Estimates, from a fitted model

# ML-estimated band gap [electronvolts]; ML-estimated bulk modulus [GPa]
Ir2BrNO2 is 1.36, 77
ZnAl2SiAs4 is 2.00, 76
niobium tin lead oxide (Nb2Sn0.25Pb0.75O6) is 2.92, 119
Rb2LuAgCl6 is 5.14, 26.1
K3Nb2PS11 is 2.11, 18.7
rubidium tungsten nitride (Rb6WN4) is 1.79, 28.0
CaZnTeO is 2.78, 59
rubidium strontium fluoride (RbSr0.04F0.96) (Fm-3m) is 9.55, 27.1